# Neural-network predictions (not simulated directly)

formula; functional; remark; unrelaxed work of separation [J/m²]
film of Ba3Ca on a-HfO2; ML-DFT-r2SCAN; a learned potential made the glass; 2.49